SnRbCsBr6 [Pm] by ML-HSE06 => predicted band gap with SOC 2.59 eV
CuRh3Pd6 [P21/m] by ML-r2SCAN => DOS spin polarization at EF -27 %
cubic GeTe(110)/cubic MgSe(100) by ML-r2SCAN+rVV10 with HSE06 band edges => CBO (GeTe relative to MgSe) -1.11 eV
Ba3O2S [P-3m1], at 300 kelvin by ML-r2SCAN+rVV10 => phonon thermal diffusivity 1.31 mm²/s
MgTlRbCl4 [I4mm] by ML-r2SCAN shifted to the HSE06 gap => n∞ 1.77
SAs2O8 [Pnma] by ML-r2SCAN shifted to the HSE06 gap => direct absorption edge (α = 10 μm⁻¹) 5.73 eV
Au(001) on B-ended ScB2(11−21) (aluminium diboride structure) by ML-r2SCAN+rVV10 (remark: this method failed a lab check) => work of adhesion Wad (at most 2γ_metal) 2.89 J m-2
C5H12Cl2Br4OZn [P-1] by ML-r2SCAN+rVV10 shifted to the HSE06 gap => direct absorption edge (α = 10 μm⁻¹) 6.14 eV
MoZnMg10BaN10 [C2] by ML-r2SCAN shifted to the HSE06 gap => optical anisotropy Δn in the long-wavelength limit 0.050
Pd2Fe3VP6O24 [P1] by ML-r2SCAN+U shifted to the HSE06 gap => α at 589 nm (direct transitions only) 0.7 per μm
Ga2ZnNi5 [Cmmm] by ML-r2SCAN => min. plasma freq. 2.64 eV
BiAg3Te4 [C2/m] by ML-r2SCAN => root-mean-square Fermi velocity 5.70 ×10⁵ m/s